Machine-learning estimates for known or invented materials (not first-principles results).

According to ML-r2SCAN+rVV10, MgLa₅Te₈ in I4̄ has a shear modulus of elasticity of 25.4 GPa.
According to ML-r2SCAN+rVV10, ScHO₂ in Ima2 has a bulk modulus of 123 GPa.
At the ML-r2SCAN+rVV10 level, monolayer MoS2 on TaS2 shows a W_ad (unrelaxed) of 0.32 J/m².
At the ML model of the study of a defect (r2SCAN, against HSE06's band edges, with one trapped carrier's self-interaction removed) level, Al replacing Mg (AlMg) in TaMgCsO₄ in I4̄ (remark: further charges may be stable) shows a defect formation enthalpy at mid-gap E_F under the growth conditions most favourable to the defect of -1.24 eV.
At the ML-r2SCAN+U level, Ni₃Sb₄O₆F₆ in I4̄3m shows an effective mass (holes) of 11.3 m0.
At the ML-r2SCAN meta-GGA level, Pd₁₂Li₃Sm in P4/mmm shows a formation energy from the elements of -0.40 eV/atom.
According to ML-r2SCAN+rVV10, the AuBr (001)/In₂Si₂O₇ (110) interface (remark: this method failed a lab check) has an interfacial work of separation of 0.27 J/m².
At the ML-r2SCAN meta-GGA level, ReTaGa₄ in P4̄m2 shows a shear modulus of elasticity of 101 GPa.
At the ML-r2SCAN meta-GGA level, a single Re ↔ Pt site swap in Pt₂ReTa₄ in P4/nmm (charge: 0) shows a ΔE for site exchange of a nearby atom pair of 0.32 eV.
According to ML-r2SCAN+rVV10 with HSE06 band edges, Ti (0001) on top of SrO-terminated SrTiO₃ (001) has a barrier height Φ_Bn of 0.01 eV.
At the ML-r2SCAN+rVV10 level, non-crystalline S₀.₇₇Sb₀.₁₆Se₀.₀₇ (remark: a learned potential made the glass) shows a formation energy of 0.01 eV/atom.
At the ML-r2SCAN+rVV10 level, an Y (0001) contact to monolayer ZrS₂ shows a W_ad (unrelaxed) of 3.01 J/m².